Surrogate-model predictions

C2/m Ni3Sn4(20-1) on P6/mmm Li3N(10-10) by ML-r²SCAN+rVV10 (remark: this method failed a lab check: work of separation) => work of separation per unit area 1.25 J/m^2
Nb3Sn(110) deposited on MgSc2S4(110) by ML-r²SCAN+rVV10 (remark: this method failed a lab check: work of separation) => work of separation per unit area 2.17 J/m^2
VIr3(111) deposited on YMg(100) by ML-r²SCAN+rVV10 => work of separation per unit area 3.82 J/m^2
LaCuO3(01-12) deposited on NaCl(100) by ML-r²SCAN+rVV10 (remark: this method failed a lab check: work of separation) => work of separation per unit area 0.97 J/m^2
AlInP2(001) [zincblende (100)] deposited on LaYO3(100) by ML-r²SCAN+rVV10 => work of separation per unit area 1.02 J/m^2
Ru(0001) deposited on PdSi(101) by ML-r²SCAN+rVV10 => work of separation per unit area 3.69 J/m^2
Ti4O5(101) deposited on LiTl(100) by ML-r²SCAN+rVV10 => work of separation per unit area 1.88 J/m^2
Ba(110) on WO2(111) by ML-r²SCAN+rVV10 (remark: this method has passed no lab check, and failed one on pairs that react) => interface separation energy 1.6 J/m^2
I41/amd Sn(101) on P-3m1 Co2AlSi2(11-20) by ML-r²SCAN+rVV10 => work of separation per unit area 1.88 J/m^2
TmAu(100) deposited on Ca2Si(011) by ML-r²SCAN+rVV10 (remark: this method failed a lab check: work of separation) => work of separation per unit area 1.81 J/m^2
HfIr3(110) deposited on perovskite CaSnO3(001) by ML-r²SCAN+rVV10 (remark: this method failed a lab check: work of separation) => work of separation per unit area 2.86 J/m^2
Be(0001) deposited on BAs(110) by ML-r²SCAN+rVV10 (remark: this method failed a lab check: work of separation) => work of separation per unit area 1.52 J/m^2
TiRu(110) deposited on SrPd5(10-10) by ML-r²SCAN+rVV10 => work of separation per unit area 4.33 J/m^2
HoTl(110) deposited on LaRh2(110) by ML-r²SCAN+rVV10 => work of separation per unit area 3.14 J/m^2
NbAs2(10-1) deposited on CaSb2O6(11-20) by ML-r²SCAN+rVV10 (remark: this method failed a lab check: work of separation) => work of separation per unit area 1.19 J/m^2
Al(111) on NiSi(111) by ML-r²SCAN+rVV10 (remark: this method has passed no lab check, and failed one on pairs that react) => interface separation energy 2.67 J/m^2
ZrB2(11-20) deposited on Ti5Si3(10-10) by ML-r²SCAN+rVV10 => work of separation per unit area 4.17 J/m^2
RhTe(10-10) deposited on PbI2(0001) by ML-r²SCAN+rVV10 (remark: this method failed a lab check: work of separation) => work of separation per unit area 0.22 J/m^2
NiSb(10-10) deposited on Mo3Si(100) by ML-r²SCAN+rVV10 => work of separation per unit area 2.9 J/m^2
cubic TaN(100) deposited on LaGa2(10-11) by ML-r²SCAN+rVV10 => work of separation per unit area 1.73 J/m^2
Pm-3m RuAl(110) on Pm-3m TbMg(110) by ML-r²SCAN+rVV10 => work of separation per unit area 3.1 J/m^2
ScGe2(010) deposited on LiBr(110) by ML-r²SCAN+rVV10 (remark: this method failed a lab check: work of separation) => work of separation per unit area 0.63 J/m^2
ZrSiO4(110) deposited on ZnCO3(10-14) by ML-r²SCAN+rVV10 => work of separation per unit area 0.37 J/m^2
Pt3Si(11-1) deposited on TiSi2(111) (Fddd) by ML-r²SCAN+rVV10 => work of separation per unit area 3.39 J/m^2